ML estimates:

We ran ML-r2SCAN with HSE06's shift on amorphous Ta39Al38Hf23 oxide (remark: a learned potential made the glass; this method failed a lab check) and found that its estimated Tauc gap is 4.93 eV.